Estimated by a model fitted to DFT

At the ML-HSE level, Sn on Ga's site next to interstitial C in wurtzite GaN (P63mc) shows an association energy (Fermi energy at the valence band edge, energy released on pairing) of -1.15 eV. At the ML-HSE level, vanadium (V, which isn't a vacancy) on Ge's site next to interstitial Li in diamond-cubic Ge (Fd-3m) shows an association energy ((vanadium_{Ge}–Liᵢ)²⁺ from vanadium_{Ge}⁺ + Liᵢ⁺, energy released on pairing) of -0.08 eV. At the estimated r²SCAN level, C migration by the vacancy mechanism in Y3Al5O12 (Ia-3d) (garnet, on O's site, paired with a vacancy of O, charge +2) shows a migration barrier of 1.7 eV. According to ML-HSE, N migration by the vacancy mechanism in SiC (P63mc) (4H, on C's site, paired with a vacancy of C, charge +1) has a migration barrier of 4.1 eV. According to ML-estimated HSE, the fluorine–molybdenum complex (F_{O}–Mo_{Sc}) in cubic Sc₂O₃ (Ia3̄, No. 206) (remark: shallow levels aren't counted) has a charge-state transition level (2-/3-) referenced to the VBM of 5.67 eV. According to ML-HSE, P on Mo's site next to interstitial H in 2H-MoS2 (P63/mmc) has an association energy (neutral defects, energy released on pairing) of 2.11 eV. At the ML-predicted HSE level, the gallium–vacancy complex (Ga_{As}–V_{Al}) in zinc-blende AlAs (F4̄3m, No. 216) shows an association energy ((Ga_{As}–V_{Al})³⁻ from Ga_{As}⁻ + V_{Al}²⁻, energy released on pairing) of 0.38 eV. At the surrogate HSE level, Se on O's site next to Ti on Zr's site in monoclinic ZrO2 (P21/c) (remark: shallow levels aren't counted) shows a charge-state transition level (2+/0) referenced to the VBM of 1.76 eV.